README: all listed values are machine-learned estimates of what the stated method would give and should not be cited as calculations or measurements. Some random noise has been added.

Our ML-predicted DFT-r2SCAN estimate of the segregation energy (energy change on moving the dopant from inside the semiconductor to its most stable interface site) for interstitial molybdenum in the interfacial region of Hf₅Ge₃ (Mn5Si3 type)/Si(111) (remark: an idealized interface) is -2.57 eV.
The segregation energy (energy change on moving the dopant from inside the semiconductor to its most stable interface site) obtained with ML-predicted DFT-r2SCAN for the bismuth-on-Ge substitution sitting between the Be (hcp) film and the Ge(111) surface (remark: an idealized interface) is -0.2 eV.
Applied to the Au-Sb pair (Au_i–Sb_P) in zinc-blende InP, ML-predicted DFT-HSE06 gives the binding energy (positive if they attract) (between neutral defects) as 0.08 eV.
Result for the oxygen-ruthenium pair (O<sub>i</sub>–Ru<sub>Al</sub>) in alpha-Al<sub>2</sub>O<sub>3</sub>, ML-predicted DFT-HSE06 level, binding energy E<sub>b</sub> for neutral defects (positive = bound): 0.5 eV.
ML-predicted DFT-HSE06 predicts the total binding energy (energy released on assembling the neutral cluster from isolated neutral defects) for a cluster of three In and one Te substituted next to a vacancy in diamond-cubic Ge (Fd-3m) to be 5.2 eV.
The ML-predicted DFT-r2SCAN functional places the interfacial segregation energy for substitutional arsenic on the Ge site at the interface of Ir₂Si on Ge(001) (remark: an idealized interface) at -1.1 eV.
Note that the ML-predicted DFT-HSE06 binding energy Eb for neutral defects (positive if bound) for the complex formed by scandium in an interstitial position and calcium incorporated on the germanium sublattice in zinc-blende Si0.5Ge0.5 (F-43m, cubic, ordered alloy) is 2.9 eV.
Property: interstitial trapping energy (energy before capture minus energy after, neutral charge states throughout); system: a vacancy decorated with one B on adjacent substitutional sites in diamond-cubic germanium after capturing silver at an interstitial site; ML-predicted DFT-HSE06 value: about 4.0 eV.
The ML-predicted DFT-HSE06 number for the association energy (positive means attraction) for neutral defects of the Feᵢ–Mnᵢ complex in hafnon (hafnium(IV) silicate) is 0.3 eV.
Result for nitrogen at a site normally held by Si at the Si(001) face beneath a layer of Sc₂Pt (remark: an idealized interface), ML-predicted DFT-r2SCAN level, segregation energy per atom (most stable interface position minus a position inside the semiconductor): -3.1 eV.
As for Y on Ti's site next to interstitial Nb in rutile TiO2 (P42/mnm), the binding energy of the complex for neutral defects (isolated defects minus complex) with ML-predicted DFT-HSE06 comes out at about 3.8 eV.
According to ML-predicted DFT-r2SCAN, the interfacial segregation energy for beryllium on the Si sublattice at the Si(001) face beneath a layer of Nb₄N₅ (remark: an idealized interface) equals -1.9 eV.
Next is interstitial Nb next to interstitial Ni in zinc-blende ZnSe (F-43m), where ML-predicted DFT-HSE06 puts the binding energy Eb (neutral defects, positive means attraction) at about 1.6 eV.
We report the ML-predicted DFT-r2SCAN segregation energy per dopant atom for a single hydrogen interstitial at the boundary between Ge(001) and a film of ScCu₂Ga (remark: an idealized interface) as -1.1 eV.
For the selenium-on-Si substitution at the interface of CoSi (FeSi type) on Si(110) (remark: an idealized interface), the segregation energy (minimum dopant energy over interface sites minus its energy within the semiconductor) at the ML-predicted DFT-r2SCAN level of theory is -1.63 eV.
